* amorphous Sn0.44Zn0.29P0.27O1.85: ML-r2SCAN (remark: a learned potential made the glass) DC dielectric constant 11.0
* Hf2Ti3GeO12 (space group Cmm2), Ti and Ge on each other's sites, charge: 0: ML-r2SCAN close anti-site pair energy -0.31 eV